triclinic PrMnB4 (praseodymium manganese boride) [P-1, no. 2] was studied in ML-r2SCAN (remark: 4f levels left out), where its estimated Eg equals 0.0 eV. ZrTi3C2Sb2 [P3m1] was studied in ML-r2SCAN, where its estimated Eg equals 0.0 eV. tetragonal Al2Ni3Sn3N5 (aluminum nickel tin nitride) [P-4, no. 81] was studied in ML-r²SCAN+rVV10, where its estimated Eg equals 0.0 eV. rhombohedral Nd4Be3O9 (neodymium beryllium oxide) [R3, no. 146] was studied in ML-r2SCAN (remark: 4f levels left out), where its estimated Eg equals 4.7 eV. Within ML-r2SCAN, tetragonal RhPt15In7Nb2Tm7 [P4mm, no. 99] (remark: 4f levels left out) is found to have an estimated Eg of 0.0 eV. Within ML-r2SCAN, MoPt2In [Pmmn] is found to have an estimated Eg of 0.0 eV. orthorhombic Tm4InTe3 (thulium indium telluride) [Ibam, no. 72] was studied in ML-PBEsol (remark: 4f levels left out), where its estimated Eg equals 0.0 eV. monoclinic Tl2ZnS4 (thallium zinc sulfide) [C2/m, no. 12] was studied in ML-r²SCAN+rVV10, where its estimated Eg equals 0.6 eV.